Approximate values from a learned model for known or invented materials:

We ran ML-r2SCAN+rVV10 on In₃Si (P4/mmm, no. 123) and found that its lowest plasmon excitation energy is 12.4 eV.
When NiRhZnIn (F-43m) is calculated with ML-DFT (r2SCAN), the lowest plasmon excitation energy is 13.2 eV.
We ran ML-DFT (r2SCAN) on Sc₂MoPtIn₄ (Amm2, no. 38) and found that its lowest plasmon excitation energy is 13.2 eV.
We ran ML-DFT (r2SCAN) on Pd7AgSb2 (I4/mmm) and found that its lowest plasmon excitation energy is 13.7 eV.
When SrNbO₃ (P4/mbm, no. 127) is calculated with ML-DFT (r2SCAN), the lowest plasmon excitation energy is 2.4 eV.
When Pd₅Sb₂ (C2/m, no. 12) is calculated with ML-DFT (r2SCAN), the lowest plasmon excitation energy is 14.4 eV.
When Pt2NiGe (Pmmn) is calculated with ML-DFT (r2SCAN), the lowest plasmon excitation energy is 19.1 eV.
When Ca₂Cu₃GaGe₄ (P4̄m2, no. 115) is calculated with ML-DFT (r2SCAN), the lowest plasmon excitation energy is 14.7 eV.
We ran ML-DFT (r2SCAN) on Ti₃Co₂Sn₇ (P4̄c2, no. 116) and found that its lowest plasmon excitation energy is 15.5 eV.
When MgCo₄In₄ (I4/mmm, no. 139) is calculated with ML-DFT (r2SCAN), the lowest plasmon excitation energy is 13.0 eV.
We ran ML-DFT (r2SCAN) on Ho₄Ni₁₁In₂₀ (C2/m, no. 12) and found that its lowest plasmon excitation energy is 13.0 eV.
We ran ML-DFT (r2SCAN) on TiNbB₄ (P6/mmm, no. 191) and found that its lowest plasmon excitation energy is 23.1 eV.